# Properties predicted by machine learning for known or invented materials (not first-principles results)

ML-r²SCAN+rVV10 predicts that Ir(001) on B-ended HfB2(0001) (aluminium diboride structure) (remark: this method failed a lab check) has a work of separation W_sep of 5.7 J/m².
ML-r²SCAN+rVV10 gives Ni2ZrF8·6H2O (C2/c) a valence-band hole effective mass of 21 m₀.
ML-r²SCAN gives a (110) slab of Mg6Rh7Si16 (Fm-3m) a γ_surf of 1.3 J/m².
ML-r²SCAN predicts that Hf3Pt4Pd (R-3m) has a bulk modulus K of 195 GPa.
ML-r²SCAN predicts that AcRuC2 (Amm2) has a shear modulus μ of 56 GPa.
ML-r²SCAN predicts that RbPuF5 (P42mc) has a conduction-band effective mass of 19 m₀.
ML-r²SCAN predicts that Sr8Zn2CuAu (P4/mmm) has a bulk modulus K of 21 GPa.
an ML model of the study of adsorption in HSE06 (starting from r²SCAN+rVV10's structures) predicts that a (001) slab of Bi4As3Se (Pm) has a hybrid-DFT (HSE06) adsorption energy for *S of 0.0 eV.
ML-r²SCAN gives the (110) surface of SiPd3Sb2 (C2/m) a work function of 4.7 eV.
ML-r²SCAN+rVV10 gives the Al(111)–HfN(110) interface (remark: this method failed a lab check) a work of separation W_sep of 2.9 J/m².
ML-r²SCAN+rVV10 predicts that a (01-11) slab of ScTa2C3 (P-3m1) has a work function of 3.6 eV.
ML-r²SCAN+rVV10 on a learned potential's paths predicts that Vac_Nb migration in Ta2NbWS8 (Imm2) (ion charge: 3, path: the easiest) has an E_mig of 2.2 eV.